Surrogate-model predictions

At the ML-predicted r²SCAN+rVV10 level, Na3OCl (100) covered by PdSb2 (100) (remark: this method failed a lab check: work of separation) shows a work of separation per unit area of 1.09 J/m². According to ML-predicted r²SCAN+rVV10, P63mc MoN(10-10) on Pnma GdScO3(100) (remark: this method failed a lab check: work of separation) has a work of separation per unit area of 1.97 J/m². According to ML-predicted r²SCAN+rVV10, CaZrO3 (001) covered by Nb4O5 (100) (remark: this method failed a lab check: work of separation) has a work of separation per unit area of 2.52 J/m². According to ML-predicted r²SCAN+rVV10, K3Sb (10-10) covered by Cd (10-10) (remark: this method failed a lab check: work of separation) has a work of separation per unit area of 0.53 J/m². At the ML-predicted r²SCAN+rVV10 level, Ni (001) on HfSi2 (101) (remark: this method has passed no lab check, and failed one on pairs that react) shows an interface separation energy of 4.45 J/m². At the ML-predicted r²SCAN+rVV10 level, Ge2ON2 (110) covered by GdTaO4 (001) shows a work of separation per unit area of 2.1 J/m². At the ML-predicted r²SCAN+rVV10 level, Cmcm HfSi2(010) on Cmcm Gd3NbO7(010) (remark: this method failed a lab check: work of separation) shows a work of separation per unit area of 1.3 J/m². At the ML-predicted r²SCAN+rVV10 level, I-42d CuInTe2(001) on P63/mmc GaSe(0001) shows a work of separation per unit area of 0.18 J/m². At the ML-predicted r²SCAN+rVV10 level, Na2O (111) covered by Ti5Se4 (100) (remark: this method failed a lab check: work of separation) shows a work of separation per unit area of 0.23 J/m². At the ML-predicted r²SCAN+rVV10 level, P6/mmm YGa2(10-11) on P6/mmm ThNi2(10-10) shows a work of separation per unit area of 3.35 J/m². According to ML-predicted r²SCAN+rVV10, F-43m InP(111)A on C2/m As2Te3(001) has a work of separation per unit area of 0.57 J/m². At the ML-predicted r²SCAN+rVV10 level, BaTe (100) covered by cubic CuI (110) shows a work of separation per unit area of 0.28 J/m². According to ML-predicted r²SCAN+rVV10, Y3Ge5 (010) covered by Ag (110) has a work of separation per unit area of 1.68 J/m². According to ML-predicted r²SCAN+rVV10, Pm-3m TaIr3(100) on Fd-3m LuRh2(100) has a work of separation per unit area of 5.21 J/m². At the ML-predicted r²SCAN+rVV10 level, LaGa2 (10-12) covered by Ag (111) shows a work of separation per unit area of 1.75 J/m². At the ML-predicted r²SCAN+rVV10 level, TaON (100) covered by Rh2O3 (100) shows a work of separation per unit area of 3.04 J/m². According to ML-predicted r²SCAN+rVV10, Ti2GaN (0001) covered by V2AlC (0001) has a work of separation per unit area of 5.56 J/m². According to ML-predicted r²SCAN+rVV10, Im-3m Li(100) on Pm-3m ScRh3(100) has a work of separation per unit area of 3.04 J/m². According to ML-predicted r²SCAN+rVV10, PbTe (110) covered by Co2AlSi2 (11-20) (remark: this method failed a lab check: work of separation) has a work of separation per unit area of 1.24 J/m². According to ML-predicted r²SCAN+rVV10, R-3m PtCoO2(01-12) on P63/mmc Ti2GaC(0001) has a work of separation per unit area of 4.89 J/m². According to ML-predicted r²SCAN+rVV10, NdCd (100) covered by SrNb4O6 (001) has a work of separation per unit area of 2.04 J/m². According to ML-predicted r²SCAN+rVV10, TbZn (100) covered by Ta2Ni (110) has a work of separation per unit area of 4.02 J/m². At the ML-predicted r²SCAN+rVV10 level, P-6m2 MoP(0001) on P-62m Pt2Ge(10-10) shows a work of separation per unit area of 4.41 J/m². At the ML-predicted r²SCAN+rVV10 level, IrO2 (110) covered by PtSb (10-11) shows a work of separation per unit area of 1.94 J/m². According to ML-predicted r²SCAN+rVV10, P2/c YTaO4(010) on P63mc CdS(10-10) has a work of separation per unit area of 0.61 J/m². At the ML-predicted r²SCAN+rVV10 level, FePt (001) covered by TaGe2 (0001) shows a work of separation per unit area of 4.52 J/m². At the ML-predicted r²SCAN+rVV10 level, V2C (110) covered by Co2Si (001) shows a work of separation per unit area of 5.62 J/m². According to ML-predicted r²SCAN+rVV10, In (110) covered by NiSi2 (110) has a work of separation per unit area of 1.24 J/m². At the ML-predicted r²SCAN+rVV10 level, YFeO3 (110) covered by Nb4AlC3 (0001) (remark: this method failed a lab check: work of separation) shows a work of separation per unit area of 3.01 J/m². At the ML-predicted r²SCAN+rVV10 level, ZnGa2O4 (100) covered by TmAu (111) (remark: this method failed a lab check: work of separation) shows a work of separation per unit area of 3.51 J/m². At the ML-predicted r²SCAN+rVV10 level, Cu3Sn (001) covered by Mg (10-10) shows a work of separation per unit area of 1.69 J/m². According to ML-predicted r²SCAN+rVV10, Pd (001) on Al-terminated Ti2AlN (0001) (remark: this method has passed no lab check, and failed one on pairs that react) has an interface separation energy of 5.06 J/m².